Learned estimates of DFT results (not first-principles results)

1. orthorhombic RbAg4Br7 (No. 71): ML-r2SCAN+rVV10 intraband plasma frequency 2.31 eV
2. trigonal Sr3ScNb8Pt2Au6 (No. 157): ML-DFT-r2SCAN intraband plasma frequency 2.65 eV
3. hexagonal Ta3PbC2S2 (No. 174): ML-DFT-r2SCAN intraband plasma frequency 4.07 eV
4. tetragonal Ba2Ga3Al5 (No. 115): ML-DFT-r2SCAN intraband plasma frequency 3.65 eV
5. tetragonal La3TiIn3Ni4Rh6 (No. 123): ML-DFT-r2SCAN intraband plasma frequency 2.61 eV
6. orthorhombic Ti4Zn3Sn (No. 51): ML-DFT-r2SCAN intraband plasma frequency 2.83 eV
7. tetragonal MgNi5Zn4 (No. 123): ML-DFT-r2SCAN intraband plasma frequency 5.46 eV
8. Ga2S (P4/nmm): ML-r2SCAN, from the Fermi surface mean plasma frequency 4.29 eV
9. orthorhombic Pr3Fe4Pt4 (No. 71): ML-DFT-r2SCAN intraband plasma frequency 2.55 eV
10. rhombohedral Rb4CaPu3O8 (No. 160): ML-r2SCAN+U+rVV10 intraband plasma frequency 0.33 eV
11. triclinic Pd6PtGe (No. 2): ML-DFT-r2SCAN intraband plasma frequency 3.87 eV
12. orthorhombic Zn9Ag3Pd6Pt2Au16 (No. 17): ML-DFT-r2SCAN intraband plasma frequency 5.60 eV
13. orthorhombic BaAg2In2 (No. 62): ML-DFT-r2SCAN intraband plasma frequency 3.38 eV
14. orthorhombic Nd3Al2Ag6Sn (No. 59): ML-DFT-r2SCAN intraband plasma frequency 2.93 eV
15. orthorhombic Eu4Pt3Si (No. 25): ML-DFT-r2SCAN intraband plasma frequency 2.41 eV
16. orthorhombic LaRh2Al5 (No. 71): ML-DFT-r2SCAN intraband plasma frequency 4.80 eV
17. Ni2Cu5Sn6Bi2 (P-3m1): ML-DFT-r2SCAN intraband plasma frequency 5.41 eV
18. tetragonal ZrPd2In7 (No. 139): ML-DFT-r2SCAN intraband plasma frequency 4.64 eV
19. Zr3GeO (Pm-3m): ML-DFT-r2SCAN intraband plasma frequency 5.30 eV
20. tetragonal AuGe2Pd (No. 123): ML-DFT-r2SCAN intraband plasma frequency 7.49 eV
21. tetragonal MoVSb2 (No. 123): ML-DFT-r2SCAN intraband plasma frequency 3.31 eV
22. Ba6Sr3LaTi2Pt6 (Pmc21): ML-DFT-r2SCAN intraband plasma frequency 1.52 eV
23. tetragonal CaHfGa5Ni3 (No. 99): ML-DFT-r2SCAN intraband plasma frequency 4.49 eV
24. rhombohedral HfTi2B2C2 (No. 166): ML-r2SCAN, from the Fermi surface mean plasma frequency 3.91 eV
25. HfGe2Co4As4 (Pm): ML-DFT-r2SCAN intraband plasma frequency 2.23 eV
26. monoclinic Y6Sn2BiTe3 (No. 12): ML-r2SCAN+rVV10 intraband plasma frequency 3.02 eV
27. hexagonal NbPtAg (No. 187): ML-DFT-r2SCAN intraband plasma frequency 6.10 eV
28. Fe2IrAl2 (I4/mmm): ML-DFT-r2SCAN intraband plasma frequency 4.43 eV
29. WFePt4 (P4/mmm): ML-DFT-r2SCAN intraband plasma frequency 5.69 eV
30. orthorhombic Co7BiSb42Pd8 (No. 38): ML-r2SCAN+rVV10 intraband plasma frequency 2.36 eV
31. monoclinic Ca4SbIn (No. 12): ML-DFT-r2SCAN intraband plasma frequency 1.72 eV
32. tetragonal LaPt2Si3 (No. 139): ML-DFT-r2SCAN intraband plasma frequency 4.05 eV